Surrogate-model predictions

Formula; Functional; Remark; Work of separation [J/m²]
Li(110) on ZnWO4(010) (wolframite structure); estimated r2SCAN+rVV10; this method failed a lab check: a work of adhesion's change between two substrates; 1.81